We used a machine-learned model to estimate what the named method would give for every value below; these are not calculations or measurements. Some random noise has been added.

For the Ru interstitial with an interstitial vanadium atom as its nearest neighbour in Si (remark: all defects neutral), we find the surrogate HSE06 pairwise binding energy to be 1.0 eV.
System: Ge containing substitutional Ni on the Ge site and the Pt_i defect as nearest neighbours; functional: surrogate HSE06; pairing energy (isolated neutral defects minus neutral pair, positive if bound): 1.73 eV.
Estimated cumulative binding energy for a vacancy decorated with four Be on adjacent substitutional sites in germanium (remark: all defects neutral) (surrogate HSE06): about 2.23 eV.
Note that the surrogate HSE06 attachment energy (one extra neutral interstitial joining a neutral cluster, positive if bound) for the Co interstitial attached to a monovacancy with one C substituted in its first shell in silicon is 4.2 eV.
For a complex of one vacancy and three Ga and one Be on adjoining lattice sites in germanium (remark: all defects neutral), the surrogate HSE06 cumulative binding energy is 2.38 eV.
The binding energy (neutral pair relative to its separate neutral parts, positive if bound) obtained with surrogate HSE06 for a single Cr atom replacing Si as a nearest neighbour of the Ru interstitial in Si (Fd-3m) is about 2.4 eV.
In surrogate HSE06, the stepwise interstitial binding energy associated with the complex formed when the Zn interstitial joins a monovacancy with two Se substituted in its first shell in Ge (remark: all defects neutral) is 3.4 eV.
What does surrogate HSE06 give for the binding energy of the added interstitial of the vacancy-centred B2V cluster in germanium after capturing a single Pt interstitial (remark: all defects neutral)? about 4.16 eV.
Based on surrogate HSE06, the total cluster binding energy for the vacancy-dopant cluster ZnP3V in germanium (remark: all defects neutral) is estimated at 5.6 eV.
Surrogate HSE06 pair stabilization energy (energy saved by combining two neutral defects into a neutral complex) for H on a host lattice site and vanadium at a site normally held by Ge side by side in Ge (Fd-3m): 1.8 eV.
Using surrogate HSE06, we find that the binding energy for one As atom in place of a host Ge atom paired with O on the Ge sublattice at nearest-neighbour distance in SiGe, ordered as zinc blende (the real alloy is random) (remark: all defects neutral) is 0.1 eV.
